Rough figures, taken from calculations and perturbed at random

- monoclinic ZrO₂, Si–Y complex (SiZr–YZr): approximate hybrid DFT (HSE06) (remark: some electrons of Si_Zr–Y_Zr(-3) may be the host's own) transition level above valence band (-1/-3) 5.04 eV
- α-Al₂O₃, Si–vacancy complex (SiAl–VAl): approximate hybrid DFT (HSE06) (remark: Si_Al–v_Al can rearrange into a lower defect; v_Al can rearrange into a lower defect) binding energy (positive if they attract) (Si_Al(+1) + v_Al(0) → Si_Al–v_Al(+1)) 0.86 eV
- alpha-GaN, C–Zn complex (CN–ZnGa): approximate hybrid DFT (HSE06) binding energy (positive if they attract) (Fermi level at the conduction band's bottom) -1.04 eV
- Si-I, Ge–N complex (GeSi–NSi): approximate hybrid DFT (HSE06) binding energy (positive if they attract) (Ge_Si(0) + N_Si(+1) → Ge_Si–N_Si(+1)) 0 eV
- monoclinic HfO₂ in #14, vacancy–H complex (v(O)–Hᵢ): approximate hybrid DFT (HSE06) (remark: at or just beyond a band edge in HSE06) transition level below conduction band (-2/-3) -0.31 eV
- 4H-SiC in #186, Mg–C complex (Mg(Si)–Cᵢ): approximate hybrid DFT (HSE06) (remark: Mg_Si–C_i can rearrange into a lower defect) transition level above valence band (-1/-2) 2.79 eV